# Neural-network predictions for real and hypothetical materials

ML-r2SCAN gives KLiCrO<sub>4</sub> in #33 a bulk modulus of 27.5 GPa.
ML-HSE06 gives Sb at the Te position in α-GaGeTe (remark: further charges may be stable) a (0/-1) thermodynamic transition level above the valence band edge of 0.00 eV.
ML-r2SCAN gives ErSi deposited on AlP(110) a specific interface energy γ<sub>i</sub> of -0.05 J m⁻².
ML-r2SCAN+rVV10 gives the (100) surface plane of Mg<sub>2</sub>HfO<sub>4</sub> in #62 a VBM depth below vacuum of 5.87 eV.
ML-r2SCAN gives LaMgSi3 in Cmcm a Drude plasma energy ħΩ_p of 4.42 eV.
ML-r2SCAN+rVV10 with HSE06 band edges predicts that Gd<sub>2</sub>Sn<sub>2</sub>O<sub>7</sub>(110)/WSe<sub>2</sub>(0001) (remark: 4f levels left out) has a hole barrier from Gd<sub>2</sub>Sn<sub>2</sub>O<sub>7</sub> into WSe<sub>2</sub> of -1.81 eV.
ML-r2SCAN gives K<sub>4</sub>Pa<sub>3</sub>UN<sub>8</sub> in #166 a predicted energy gap of 1.24 eV.
ML-r2SCAN+rVV10 predicts that RbF(100)/monoclinic Ga<sub>2</sub>O<sub>3</sub>(100) (remark: this method failed a lab check) has a W<sub>sep</sub> of 0.58 J m⁻².
ML-r2SCAN+rVV10 predicts that the (001) surface of ThO2I2 in C2/m (from the bulk band edges) has a VBM depth below vacuum of 6.29 eV.
ML-r2SCAN+rVV10 with HSE06 band edges predicts that the TaSe<sub>2</sub>–1L-HfSe<sub>2</sub> interface (remark: this method failed a lab check) has an n-type Schottky barrier height of 0.77 eV.
ML-HSE06 gives the Nd vacancy in C-type Nd<sub>2</sub>O<sub>3</sub> (remark: further charges may be stable; 4f levels left out) a (+1/0) thermodynamic transition level above the valence band edge of 1.06 eV.
ML-r2SCAN gives SrTiGe<sub>2</sub>O<sub>7</sub> in #5 an electron band mass of 10.3 m₀.
ML-r2SCAN with HSE06 band edges predicts that a P-on-In antisite defect in In<sub>2</sub>AsP in #160 (in the growth that favours it most) (remark: further charges may be stable) has a formation energy with the Fermi level at midgap of 1.35 eV.
ML-r2SCAN predicts that NbReY in #51 has a predicted energy gap of 0.00 eV.
ML-r2SCAN predicts that RbBaB<sub>5</sub>O<sub>9</sub> in #14 has an electron band mass of 0.61 m₀.
ML-r2SCAN gives the (10-10) surface plane of Li<sub>2</sub>Na<sub>4</sub>AsI<sub>3</sub> in #164 a VBM depth below vacuum of 3.46 eV.